Wherever a method is named below, the value is a machine-learned estimate of what it would give, not a calculation or measurement. Some random noise has been added.

The estimated r²SCAN functional places the film-substrate work of separation (including relaxation, with the impurity remaining on the surface where it is more stable) for Pd(001) on tugarinovite-type MoO2(100) with 7.9 atoms/nm² of fluorine between them (remark: not checked against measurements) at 0.4 J/m2.
The interstitial trapping energy for a vacancy with four Bi on neighbouring lattice sites in diamond-cubic Ge (Fd-3m) after capturing the Au_i defect (remark: all defects neutral), according to estimated HSE06, is about 1.2 eV.
With estimated HSE06, the total binding energy (fully separated minus clustered, neutral charge states throughout) for a complex of one vacancy and one Te and one Mg on adjoining lattice sites in Ge is about 4.6 eV.
According to estimated HSE06, the binding energy (positive if they attract) (between neutral defects) for the $\mathrm{Mo_{i}}$–$\mathrm{B_{i}}$ complex in θ-Al$_2$O$_3$ (C2/m, No. 12) equals 3.09 eV.
